| crystal | space group | system | method | remark | result |
|---|---|---|---|---|---|
| Ge3O3N2 | Cmcm | (201) surface | ML-r²SCAN+rVV10 | - | surface energy 1.48 J/m² |
| Cu(001) on VC(110) (rock salt structure) | - | - | ML-r²SCAN+rVV10 | this method failed a lab check | work of separation 3.65 J/m² |
| Cl6 Se2 Zr1 | P-1 | (010) surface plane | ML-r²SCAN+rVV10 | - | ionization potential 7.17 eV |
| monolayer SnSe on Ga(010) | - | - | ML-r²SCAN+rVV10 | - | unrelaxed work of separation 1.05 J/m² |